Rough figures, taken from calculations and perturbed at random

β-Ga2O3 (C2/m), Sn on Ga's site next to Zr on Ga's site by approximate HSE06 → binding energy (positive if they attract) (Sn_Ga(+1) + Zr_Ga(+1) → Sn_Ga–Zr_Ga(+2)) -0.4 eV
4H-SiC (P63mc), C on Si's site next to interstitial N by approximate HSE06 (remark: the host may rearrange around C_Si–N_i(+3); C_Si–N_i(+2) can rearrange into a lower defect; the host may rearrange around C_Si–N_i(+2); C_Si–N_i can rearrange into a lower defect) → transition level above valence band (+3/+2) 0.29 eV
alpha-quartz SiO2 (P3221), Hf on Si's site next to Mg on Si's site by approximate HSE06 → binding energy (positive if they attract) (Hf_Si(0) + Mg_Si(-1) → Hf_Si–Mg_Si(-1)) 0.64 eV
monoclinic hafnium oxide, defect pair of a Sr-for-Hf substitution and a Si-for-Hf substitution by approximate HSE06 (remark: some electrons of Si_Hf–Sr_Hf(-4) may be the host's own; some electrons of Si_Hf(-2) may be the host's own) → binding energy (positive if they attract) (Si_Hf(-2) + Sr_Hf(-2) → Si_Hf–Sr_Hf(-4)) -0.11 eV
diamond cubic silicon, defect pair of a Si interstitial and a substitutional Bi dopant by approximate HSE06 → transition level above valence band (0/-1) 1.41 eV
hexagonal gallium nitride, defect pair of a F-for-N substitution and a C-for-Ga substitution by approximate HSE06 → transition level above valence band (+3/+2) 2.37 eV